Machine-learning estimates, not calculations

compound & case & functional & remark & result \\
\hline
bixbyite indium(III) oxide & (Te$_\text{O}$ + Zn$_\text{In}$) complex & ML-predicted HSE06 hybrid DFT & - & E$_{bind}$ (positive = bound) for (Te$_\text{O}$–Zn$_\text{In}$)[-1] formed from Te$_\text{O}$[0] + Zn$_\text{In}$[-1] 0.81 eV \\
theta-aluminum oxide & (Cl$_\text{O}$ + La$_\text{Al}$) complex & ML-HSE06 hybrid DFT & shallow levels aren't counted & (-1/+1) defect level below the bottom of the conduction band 0.41 eV \\